crystal	space group	method	static dielectric constant
orthorhombic CoTeO3	Pnma	ML-r2SCAN+U and HSE06	16.8
monoclinic YMg2TaO6	Pc	ML-r2SCAN	22.0
Sr(OH)2	P-3m1	ML-r2SCAN+U+rVV10 and HSE06	7.9
monoclinic Sr4Ca2Pt3Pb3O18	Pc	ML-r2SCANh	17.3